| formula | symmetry | theory | result |
|---|---|---|---|
| SrAgAuSiTe4 | C2 | ML-r2SCAN and r2SCAN+rVV10 | ε_∞ 9.5 |
| Cs16Sr3Cd3P4I20 | I4/m | ML-r2SCAN | ε_∞ 3.41 |
| tantalum tetrachloride | C2/m | ML-r2SCAN and r2SCAN+rVV10 | ε_∞ 4.09 |
| RbLa3Ge2Te4S4 | P2_1 | ML-r2SCAN and r2SCAN+rVV10 | ε_∞ 7.06 |
| Bi2V2O7 | Pbcm | ML-HSE06 | ε_∞ 5.79 |
| CdAl4As4S | Imm2 | ML-HSE06 | ε_∞ 7.62 |
| TeMo3Se3S2 | P-62m | ML-r2SCAN | ion-clamped dielectric constant (r²SCAN) 13.5 |
| Ag2(NO3)I | Pnma | ML-HSE06 | ε_∞ 3.91 |
| MgZn2Pd9O21 | Pnma | ML-HSE06 | ε_∞ 7.45 |
| Al7PbN2Cl23 | P4/mnc | ML-r2SCAN | ion-clamped dielectric constant (r²SCAN) 2.67 |
| BaZr2SnS6 | Pmn2_1 | ML-HSEsol | ε_∞ 8.5 |
| PbV(PO4)2 | C2/m | ML-HSE06 | ε_∞ 3.81 |
| CaMgPd3O8 | R-3m | ML-HSE06 | ε_∞ 5.02 |
| C18H18N2 | P-1 | ML-r2SCAN and r2SCAN+rVV10 | ε_∞ 3.03 |
| BiZnTlS4 | P21/c | ML-HSE06, on the structure from r2SCAN | high-frequency dielectric constant (HSE06) 8.1 |
| potassium nitrate | R3m | ML-r2SCAN | ε_∞ 2.18 |
| Y8Si3Hf5O28 | P1 | ML-r2SCANh | ε_∞ 3.69 |
| Tl6SeBr4 | P4/mnc | ML-HSE06 | ε_∞ 6.38 |
| manganese silicon telluride | P-31c | ML-r2SCAN and r2SCAN+rVV10 | ε_∞ 10.4 |
| lithium ytterbium oxide | I4_1/amd | ML-r2SCAN and PBEsol+U | ε_∞ 4.21 |
| AlCr2GaTe2O12 | P42nm | ML-r2SCAN | ion-clamped dielectric constant (r²SCAN) 4.63 |
| ordered GdTa0.5Nb0.5O4 | C2/c | ML-HSE06, on the structure from r2SCAN | ε_∞ 4.35 |
| Ba2Ga6O11 | P1 | ML-HSE06, on the structure from r2SCAN+U | ε_∞ 3.14 |
| AgZn2BiTe4 | I-4 | ML-r2SCAN | ion-clamped dielectric constant (r²SCAN) 11.1 |
| MgCu2O3 | Imm2 | ML-HSE06 | ε_∞ 4.30 |
| BaRaMgSbAs | Cmc21 | ML-HSE06 | ε_∞ 8.3 |
| ordered Hf3Mo0.25W0.75N6 | Ibca | ML-r2SCAN and HSE06 | ε_∞ 8.8 |
| RbFe2TaO4 | Ama2 | ML-r2SCAN | ion-clamped dielectric constant (r²SCAN) 5.91 |
| Mn2SnS4 | Cmmm | ML-r2SCAN | ion-clamped dielectric constant (r²SCAN) 7.15 |
| CaMn2F10 | C2 | ML-r2SCAN+U and HSE06 | ε_∞ 2.33 |
| Li3(C2H4)(BH4)3 | P2_1 | ML-HSE06 | ε_∞ 2.31 |
| Ga4O5 | Fm-3m | ML-HSE06 | ε_∞ 4.18 |